Properties predicted by machine learning:

Formula & Space group & System & Theory & Defect formation enthalpy ΔH$_f$ [eV] \\
\hline
Zr$_4$As$_2$O$_{13}$ & C2 & neutral vacant oxygen site, oxygen-rich environment & ML-r²SCAN & 1.9 \\
Bi2AlO5 & Pmc21 & neutral O vacancy, O-rich & ML-r2SCAN+U & 0.6 \\
Re$_6$Eu$_2$S$_{11}$ & R$\bar{3}$c & neutral vacant rhenium site, rhenium-rich environment & ML-r²SCAN & 2.8 \\
U$_3$Cs$_4$S$_{10}$ & I4/mmm & neutral vacant uranium site, uranium-rich environment & ML-r²SCAN & 7.0 \\
GaInAl₄Sr₈Te₄S₁₃ & P4/mbm & neutral vacancy on the sulfur sublattice, at the S-rich extreme & ML-r²SCAN & 2.7 \\
NiTiN2 & P3m1 & neutral N vacancy, N-rich & ML-r²SCAN & 0.6 \\
La2MoO6 & Pmn21 & neutral La vacancy, La-rich & ML-r²SCAN & 11.8 \\
HfPtO$_4$ & P2/c & neutral vacant hafnium site, hafnium-rich environment & ML-r²SCAN & 14.3 \\
GaCu$_3$Na$_4$O$_8$ & P2/m & neutral vacant oxygen site, oxygen-rich environment & ML-r2SCAN+U & 1.3 \\
Zr4Co4Si7 & I4/mmm & neutral Zr vacancy, Zr-rich & ML-r²SCAN & 3.9 \\
CuPt2S4 & Fd-3m & neutral Pt vacancy, Pt-rich & ML-r²SCAN & 1.4 \\
Zn$_2$Sb$_6$Te$_4$Se$_5$S$_2$ & P$\bar{3}$m1 & neutral vacant zinc site, zinc-rich environment & ML-r2SCAN+rVV10 & 1.8 \\
MgRb$_2$Te$_2$ & Ibam & neutral vacant tellurium site, tellurium-rich environment & ML-r2SCANh & 4.0 \\
C$_9$H$_{16}$B$_{10}$O & P$\bar{1}$ & neutral vacant oxygen site, oxygen-rich environment & ML-r2SCAN+U & 4.6 \\
W$_5$Nb$_2$ & R$\bar{3}$m & neutral vacant tungsten site, tungsten-rich environment & ML-r²SCAN & 3.8 \\
KMgF$_3$ (potassium trifluoromagnesate) & Pm$\bar{3}$m & neutral vacant potassium site, potassium-rich environment & ML-r²SCAN & 8.2 \\
La11Mg2Ge10 & C2/m & neutral Mg vacancy, Mg-rich & ML-r²SCAN & 1.1 \\
Sc$_4$PtSe$_2$S & P2/m & neutral vacant selenium site, selenium-rich environment & ML-r²SCAN & 4.1 \\
Ba3Au3Ag & C2/m & neutral Ag vacancy, Ag-rich & ML-r²SCAN & 0.4 \\
Mn$_6$ScGe$_6$ & P6/mmm & neutral vacant manganese site, manganese-rich environment & ML-r²SCAN & 1.7 \\
Sn$_3$CuS$_5$ & P1 & neutral vacant copper site, copper-rich environment & ML-r2SCAN+rVV10 & 0.7 \\
NiTa$_2$O$_6$ (nickel tantalate) & P321 & neutral vacant oxygen site, oxygen-rich environment & ML-r²SCAN & 5.8 \\
Ca3Ga2N4 & P212121 & neutral N vacancy, N-rich & ML-r²SCAN & 2.8 \\
Rh$_3$CaAs$_2$ & C2/m & neutral vacant calcium site, calcium-rich environment & ML-r²SCAN & 3.7 \\
WCuBi$_2$O$_6$ & R$\bar{3}$m & neutral vacant oxygen site, oxygen-rich environment & ML-r2SCAN+U & 3.3 \\
Au$_2$In$_2$Nb$_3$Mn$_9$ & Pm$\bar{3}$ & neutral vacant gold site, gold-rich environment & ML-GGA-PBEsol & 2.5 \\
ZnGe5Se3S4 & P1 & neutral Ge vacancy, Ge-rich & ML-r2SCAN+rVV10 & 1.2 \\
HgCuCsTe$_4$ & I$\bar{4}$ & neutral vacant copper site, copper-rich environment & ML-r2SCAN+rVV10 & 0.6 \\
Al$_2$MgI$_8$ & C2/m & neutral vacant iodine site, iodine-rich environment & ML-r²SCAN & 2.3 \\
HgZn$_{12}$Te$_{11}$Se$_2$ & Imm2 & neutral vacant zinc site, zinc-rich environment & ML-r2SCAN+rVV10 & 2.3 \\
Na$_4$MgN$_5$ & C2/m & neutral vacant nitrogen site, nitrogen-rich environment & ML-r²SCAN & 0.9 \\
La$_3$Pt$_4$Sn$_2$ & Cmce & neutral vacant tin site, tin-rich environment & ML-r²SCAN & 1.9 \\